Task: estimate the ML-r2SCAN+U result for monoclinic Y$_2$BeO$_4$ (P2$_1$/c, monoclinic).
Answer: vibrational free energy F$_{vib}$ at T = 200 K 66 meV atom⁻¹

Q: What does ML-r2SCAN give for orthorhombic Ge$_7$SiO$_{16}$ (Cmmm, orthorhombic)?
A: The vibrational free energy F$_{vib}$ at T = 200 K is 81 meV atom⁻¹.

Q: What does ML-r2SCAN+rVV10 give for rhombohedral Ba$_4$SrS$_5$ (R-3m, rhombohedral)?
A: The vibrational free energy F$_{vib}$ at T = 200 K is -2 meV atom⁻¹.

Q: What does ML-r2SCAN give for tetragonal Rb$_2$(BF$_4$)F (I4$_1$/amd, tetragonal)?
A: The vibrational free energy F$_{vib}$ at T = 200 K is 35 meV atom⁻¹.

Task: estimate the ML-r2SCAN+rVV10 result for orthorhombic Rb$_2$ZnI$_4$ (Pnma, orthorhombic).
Answer: vibrational free energy F$_{vib}$ at T = 200 K -43 meV atom⁻¹

Task: estimate the ML-r2SCAN result for Ba2HgF6 (P21/c).
Answer: vibrational free energy F$_{vib}$ at T = 200 K 7 meV atom⁻¹

Task: estimate the ML-r2SCAN+rVV10 result for orthorhombic Tl$_3$VSe$_4$ (Pnma, orthorhombic).
Answer: vibrational free energy F$_{vib}$ at T = 200 K -29 meV atom⁻¹

Q: What does ML-r2SCAN+rVV10 give for monoclinic BiSc$_7$Te$_{12}$ (C2/m, monoclinic)?
A: The vibrational free energy F$_{vib}$ at T = 200 K is -10 meV atom⁻¹.

Task: estimate the ML-r2SCAN+U result for monoclinic Gd$_2$NiSiO$_6$ (P2$_1$/c, monoclinic).
Answer: vibrational free energy F$_{vib}$ at T = 200 K 60 meV atom⁻¹

Task: estimate the ML-r2SCAN result for tetragonal Ba$_2$CuPtO$_4$ (P4/mmm, tetragonal).
Answer: vibrational free energy F$_{vib}$ at T = 200 K 26 meV atom⁻¹

Task: estimate the ML-r2SCAN result for orthorhombic MgCd$_3$Te$_4$ (Amm2, orthorhombic).
Answer: vibrational free energy F$_{vib}$ at T = 200 K -19 meV atom⁻¹

Q: What does ML-r2SCAN+rVV10 give for rhombohedral La$_2$Zr$_3$Ti$_2$O$_8$ (R3, rhombohedral)?
A: The vibrational free energy F$_{vib}$ at T = 200 K is 45 meV atom⁻¹.